hexagonal Ag4IrPdO6 in P6_3cm by ML-HSE → electronic permittivity 9
tetragonal BaInGaO4 in I-4 by ML-HSE06, on the structure from r2SCAN → electronic permittivity in HSE06 3.2
monoclinic LiFeAs2O7 in C2 by ML-r²SCAN → electronic permittivity 3.8
orthorhombic sodium bromate in Pnma by ML-r²SCAN → electronic permittivity by r2SCAN 2.7
monoclinic Sr4W3SeO16 in P2 by ML-r²SCAN → electronic permittivity by r2SCAN 3.5
triclinic Lu8Be6Nb3InO27 in P-1 by ML-r²SCAN → electronic permittivity 4.3
trigonal Cu3OsO5 in P3_121 by ML-HSE → electronic permittivity 7.4
hexagonal MgMnAsO3 in P-6 by ML-r2SCAN+U and HSE06 → electronic permittivity 4.1
Mg2Be3NiSe6 in Pbcm by ML-r2SCANh → electronic permittivity 6.1
tetragonal RbAlSe2 in I4/mcm by ML-HSE → electronic permittivity 4.2
Sr2BiV3O11 in P-1 by ML-r2SCAN+U and HSE06 → electronic permittivity 3.9
rhombohedral Ba8SrCa8MgSb6As6 in R-3 by ML-HSE → electronic permittivity 8
monoclinic Ca4BiAsO in C2 by ML-r²SCAN → electronic permittivity 7.7
orthorhombic BiZn2O2(PO4) in Pnma by ML-r²SCAN → electronic permittivity 3.8
monoclinic Mg2ZnBeTe4 in Pc by ML-r2SCAN and r2SCAN+rVV10 → electronic permittivity 6.1
cubic In3AsS3 in P2_13 by ML-HSE → electronic permittivity 6.7